ML estimates for possibly hypothetical materials (not first-principles results)

1. CaCuMnTe3 (P-62c), neutral V_{Cu}, Cu-rich: ML-r2SCAN formation energy 0.34 eV